According to ML-r2SCAN+rVV10 with HSE06 band edges, N on S's site in AgGaSnS4 (space group I-4) (remark: further charges may be stable) has a (0/-) defect level above the top of the valence band of 1.12 eV.
According to ML-r2SCAN with HSE06's shift, amorphous La52Si48 oxide (remark: a learned potential made the glass; this method failed a lab check) has a predicted Tauc gap of 6.19 eV.